Surrogate-model predictions for real and hypothetical materials:

Crystal & Space group & System & Theory & Result \\
\hline
Ti5Tl2Te2 & I4/mmm & - & ML-DFT (PBEsol) & bulk elastic modulus 70 GPa \\
Ir$_{3}$ThC & Pm$\bar{3}$m & Va$_{\mathrm{Th}}$[0] defect, Th-rich & ML-r2SCAN meta-GGA & ΔE$_{f}$ 3.57 eV \\